This document contains no calculations or measurements, only machine-learned estimates of what each named method would give. Some random noise has been added.

The ML-HSE06 value of the pairwise binding energy for the C-on-O substitution in the first coordination shell of the Pt-on-Sc substitution in bixbyite Sc2O3 (remark: all defects neutral) is 1.9 eV.
System: one B atom in place of a host Si atom at the interface that Si(110) forms with NbGe2 (remark: an idealized interface); functional: ML-r2SCAN; interfacial dopant segregation energy: -1.06 eV.
The neutral-pair binding energy (positive when the pair is more stable than its separate neutral parts) for substitutional P on the Si site and one Nb atom in place of a host Si atom on neighbouring sites in SiC (F-43m), according to ML-HSE06, is about 0.9 eV.
For the nearest-neighbour configuration of an extra O atom between lattice sites and an interstitial Ag atom in SiGe (F-43m) (remark: all defects neutral), ML-HSE06 gives the defect-defect binding energy as 0.31 eV.
For P occupying one Sr site next to Pt at an interstitial site in SrTiO3, the ML-HSE06 pair binding energy (neutral charge states, negative if unbound) is about 2.8 eV.
When N substituting for Si at the interface that SiGe(001) forms with TiSi (remark: an idealized interface) is treated with ML-r2SCAN, the segregation energy (best interface site versus semiconductor bulk, negative values favour pile-up) is about -2.94 eV.
Within the ML-HSE06 approximation, the binding energy for a vacancy on the Zn sublattice as a nearest neighbour of one Ti atom in an interstitial position in ZnSe (F-43m) (remark: all defects neutral) takes the value 5.0 eV.
